β-In₀.₅Al₁.₅O₃–β-Al₀.₂₅In₀.₂₅Ga₁.₅O₃ heterointerface (substrate: β-Ga₂O₃(2̄01)) by an ML model of a dielectric-dependent hybrid+SOC (remark: this method failed a lab check) → VBO (first layer − the second layer) -0.2 eV
β-In0.5Ga1.5O3/β-Al0.5Ga1.5O3 on β-AlGaO3(010) by an ML model of a dielectric-dependent hybrid+SOC (remark: this method failed a lab check) → VBO (first layer − the second layer) 0.0 eV
β-Ga₁.₇₅Al₀.₂₅O₃–β-Y₂O₃ heterointerface (substrate: β-Al₀.₇₅In₀.₂₅GaO₃(010)) by an ML model of a dielectric-dependent hybrid+SOC (remark: this method failed a lab check) → VBO (first layer − the second layer) 0.0 eV
Pb₀.₅Ba₀.₅TiO₃–Bi₀.₅Y₀.₅ScO₃ heterointerface (substrate: Ba₀.₅Pb₀.₅TiO₃(001)) by an ML model of a dielectric-dependent hybrid+SOC (remark: this method failed a lab check) → VBO (first layer − the second layer) -0.1 eV
LaScO₃–PbTi₀.₅Hf₀.₅O₃ heterointerface (substrate: SrTiO₃(001)) by an ML model of a dielectric-dependent hybrid+SOC (remark: this method failed a lab check) → VBO (first layer − the second layer) -0.9 eV
Pb₀.₅Ba₀.₅HfO₃–Pb₀.₅Ba₀.₅SnO₃ heterointerface (substrate: SrTiO₃(001)) by an ML model of a dielectric-dependent hybrid+SOC (remark: this method failed a lab check) → VBO (first layer − the second layer) 0.6 eV
Ba₀.₅Pb₀.₅Hf₀.₇₅Ti₀.₂₅O₃–YLu₀.₅Sc₀.₅O₃ heterointerface (substrate: PbSnO₃(001)) by an ML model of a dielectric-dependent hybrid+SOC (remark: this method failed a lab check) → VBO (first layer − the second layer) 0.2 eV
β-Ga₁.₅Al₀.₅O₃–β-AlGa₀.₅In₀.₅O₃ heterointerface (substrate: β-Al₀.₇₅Ga₁.₂₅O₃(010)) by an ML model of a dielectric-dependent hybrid+SOC (remark: this method failed a lab check) → VBO (first layer − the second layer) 0.1 eV
CaZrO3/AgNbO3 on NdGaO3(001) by an ML model of a dielectric-dependent hybrid+SOC (remark: this method failed a lab check) → VBO (first layer − the second layer) -1.3 eV
β-Ga₀.₇₅Al₁.₂₅O₃–β-Ga₁.₂₅Al₀.₇₅O₃ heterointerface (substrate: β-Al₀.₂₅Ga₁.₇₅O₃(2̄01)) by an ML model of a dielectric-dependent hybrid+SOC (remark: this method failed a lab check) → VBO (first layer − the second layer) -0.2 eV
β-Ga₁.₅In₀.₅O₃–β-Ga₀.₇₅Al₁.₂₅O₃ heterointerface (substrate: β-Ga₂O₃(010)) by an ML model of a dielectric-dependent hybrid+SOC (remark: this method failed a lab check) → VBO (first layer − the second layer) 0.1 eV
LaAl0.75Sc0.25O3/LaGaO3 on CaTiO3(001) by an ML model of a dielectric-dependent hybrid+SOC (remark: this method failed a lab check) → VBO (first layer − the second layer) 0.1 eV
LaGaO3/SrZr0.75Hf0.25O3 on NaTaO3(001) by an ML model of a dielectric-dependent hybrid+SOC (remark: this method failed a lab check) → VBO (first layer − the second layer) 0.3 eV
NaTa0.25Sb0.75O3/YGa0.75Lu0.25O3 on K0.5Ag0.5NbO3(001) by an ML model of a dielectric-dependent hybrid+SOC (remark: this method failed a lab check) → VBO (first layer − the second layer) -0.7 eV
KSb₀.₂₅Nb₀.₇₅O₃–BaZrO₃ heterointerface (substrate: KTaO₃(001)) by an ML model of a dielectric-dependent hybrid+SOC (remark: this method failed a lab check) → VBO (first layer − the second layer) 0.0 eV
SrSn0.5Ti0.5O3/SrZr0.25Ti0.75O3 on SrHf0.25Ti0.75O3(001) by an ML model of a dielectric-dependent hybrid+SOC (remark: this method failed a lab check) → VBO (first layer − the second layer) -0.4 eV
β-Al₁.₂₅In₀.₅Ga₀.₂₅O₃–β-Al₀.₅In₀.₂₅Ga₁.₂₅O₃ heterointerface (substrate: β-In₀.₂₅Ga₁.₇₅O₃(010)) by an ML model of a dielectric-dependent hybrid+SOC (remark: this method failed a lab check) → VBO (first layer − the second layer) -0.3 eV
SrZrO₃–BaSnO₃ heterointerface (substrate: BaZrO₃(001)) by an ML model of a dielectric-dependent hybrid+SOC (remark: this method failed a lab check) → VBO (first layer − the second layer) -0.1 eV
β-Ga₁.₇₅In₀.₂₅O₃–β-Al₁.₂₅In₀.₂₅Ga₀.₅O₃ heterointerface (substrate: β-Al₀.₅In₀.₂₅Ga₁.₂₅O₃(2̄01)) by an ML model of a dielectric-dependent hybrid+SOC (remark: this method failed a lab check) → VBO (first layer − the second layer) 0.3 eV
BiScO₃–CaSn₀.₅Hf₀.₅O₃ heterointerface (substrate: SrHf₀.₅Ti₀.₅O₃(001)) by an ML model of a dielectric-dependent hybrid+SOC (remark: this method failed a lab check) → VBO (first layer − the second layer) 1.4 eV
β-Al0.5Ga1.5O3/β-Al1.25In0.5Ga0.25O3 on β-Al1.25Ga0.75O3(010) by an ML model of a dielectric-dependent hybrid+SOC (remark: this method failed a lab check) → VBO (first layer − the second layer) 0.2 eV
β-AlGa₀.₇₅In₀.₂₅O₃–β-Al₁.₅In₀.₂₅Ga₀.₂₅O₃ heterointerface (substrate: β-Ga₂O₃(2̄01)) by an ML model of a dielectric-dependent hybrid+SOC (remark: this method failed a lab check) → VBO (first layer − the second layer) 0.1 eV
PbTi₀.₂₅Hf₀.₇₅O₃–Ca₀.₅Sr₀.₅ZrO₃ heterointerface (substrate: GdScO₃(001)) by an ML model of a dielectric-dependent hybrid+SOC (remark: this method failed a lab check) → VBO (first layer − the second layer) 1.4 eV
PbTiO₃–K₀.₅Na₀.₅Ta₀.₇₅Nb₀.₂₅O₃ heterointerface (substrate: AgNbO₃(001)) by an ML model of a dielectric-dependent hybrid+SOC (remark: this method failed a lab check) → VBO (first layer − the second layer) 1.2 eV